Machine-learning estimates for possibly hypothetical materials (not calculations)

| formula | theory | remark | modulus of elasticity [GPa] |
|---|---|---|---|
| SiZrAlOx glass (Si:Zr:Al = 72:16:12) | ML-r2SCAN+rVV10 | a learned potential made the glass | 71 |
| Si-Te-O-N glass (cation ratio Si:Te = 55:45, N/(N+O) = 0.35) | ML-r2SCAN+rVV10 | a learned potential made the glass | 77 |
| amorphous Ge78Ni22 oxide | ML-r2SCAN+rVV10 | a learned potential made the glass | 50.8 |
| glassy Co–Mo–Ge–B (66 at.% Co, 17 at.% Mo, 7 at.% Ge and 10 at.% B) | ML-DFT (r2SCAN) | a learned potential made the glass; the modulus is about 15% above a fully relaxed glass's | 166 |
| Sb–Se–S glass (34 at.% Sb, 28 at.% Se and 38 at.% S) | ML-r2SCAN+rVV10 | a learned potential made the glass | 20.0 |
| glassy Fe–Co–B (54 at.% Fe, 27 at.% Co and 19 at.% B) | ML-DFT (r2SCAN) | a learned potential made the glass; the modulus is about 15% above a fully relaxed glass's | 175 |
| Si-Al-B-O-N glass (cation ratio Si:Al:B = 69:29:2, N/(N+O) = 0.35) | ML-r2SCAN+rVV10 | a learned potential made the glass | 143 |
| amorphous La71Al19Zr10 oxide | ML-r2SCAN+rVV10 | a learned potential made the glass | 88 |
| SiGeAlCaOx glass (Si:Ge:Al:Ca = 49:27:13:11) | ML-r2SCAN+rVV10 | a learned potential made the glass | 64 |
| ScBaOx glass (Sc:Ba = 95:5) | ML-r2SCAN+rVV10 | a learned potential made the glass | 127 |
| TaPbOx glass (Ta:Pb = 76:24) | ML-r2SCAN+rVV10 | a learned potential made the glass | 67 |
| amorphous Hf80Y13Al7 oxynitride with 28% N | ML-r2SCAN+rVV10 | a learned potential made the glass | 153 |
| SiYAlOx glass (Si:Y:Al = 42:41:17) | ML-r2SCAN+rVV10 | a learned potential made the glass | 98 |
| AlHfZrOx glass (Al:Hf:Zr = 36:33:31) | ML-r2SCAN+rVV10 | a learned potential made the glass | 147 |
| TeBaAlOx glass (Te:Ba:Al = 54:39:7) | ML-r2SCAN+rVV10 | a learned potential made the glass | 34.2 |
| glassy Fe–Co–Al (61 at.% Fe, 22 at.% Co and 17 at.% Al) | ML-DFT (r2SCAN) | a learned potential made the glass; the modulus is about 15% above a fully relaxed glass's | 149 |
| La–C–N–H glass (69 at.% La, 16 at.% C, 8 at.% N and 7 at.% H, mass density 2.078 g cm⁻³) | ML-r2SCAN+rVV10 | a learned potential made the glass | 38.3 |
| GeLiNbOx glass (Ge:Li:Nb = 68:25:7) | ML-r2SCAN+rVV10 | a learned potential made the glass | 62 |
| amorphous Sn76La24 oxynitride with 47% N | ML-r2SCAN+rVV10 | a learned potential made the glass | 98 |
| amorphous Ta57Pb43 oxide | ML-r2SCAN+rVV10 | a learned potential made the glass | 51.2 |
| Ge–As–Se glass (24 at.% Ge, 31 at.% As and 45 at.% Se) | ML-r2SCAN+rVV10 | a learned potential made the glass | 21.8 |
| Sn–Sb–Te–S glass (17 at.% Sn, 46 at.% Sb, 20 at.% Te and 17 at.% S) | ML-r2SCAN+rVV10 | a learned potential made the glass | 28.0 |
| Bi-W-Zr-O-N glass (cation ratio Bi:W:Zr = 67:27:6, N/(N+O) = 0.1) | ML-r2SCAN+rVV10 | a learned potential made the glass | 48.3 |
| Sc–H glass (74 at.% Sc and 26 at.% H, mass density 2.269 g cm⁻³) | ML-r2SCAN+rVV10 | a learned potential made the glass | 68 |
| amorphous In41Ge21Te38 | ML-r2SCAN+rVV10 | a learned potential made the glass | 35.4 |
| Nb–Sb–S glass (91 at.% Nb, 4 at.% Sb and 5 at.% S) | ML-r2SCAN+rVV10 | a learned potential made the glass | 113 |
| Ni–Si–B glass (50 at.% Ni, 32 at.% Si and 18 at.% B) | ML-DFT (r2SCAN) | a learned potential made the glass; the modulus is about 15% above a fully relaxed glass's | 157 |
| amorphous Mg53Hf33Fe14 oxide | ML-r2SCAN+rVV10 | a learned potential made the glass | 131 |
| TaLaHfOx glass (Ta:La:Hf = 64:18:18) | ML-r2SCAN+rVV10 | a learned potential made the glass | 96 |
| SiBBaOx glass (Si:B:Ba = 57:28:15) | ML-r2SCAN+rVV10 | a learned potential made the glass | 46.7 |
| TiHfWTaOx glass (Ti:Hf:W:Ta = 44:35:14:7) | ML-r2SCAN+rVV10 | a learned potential made the glass | 107 |
| amorphous Hf70Ti30 oxide | ML-r2SCAN+rVV10 | a learned potential made the glass | 143 |